1. BiGaIrO6 (P-31c): ML-r2SCAN meta-GGA d(log moment)/d(log volume) 0.6
2. GdCdAl (P-62m): ML-r2SCAN meta-GGA d(log moment)/d(log volume) 0.0
3. EuCoGe (P4/nmm): ML-r2SCAN+rVV10 d(log moment)/d(log volume) 0.1
4. BaLa2Cr2O7 (I4/mmm): ML-r2SCAN+U d(log moment)/d(log volume) 0.2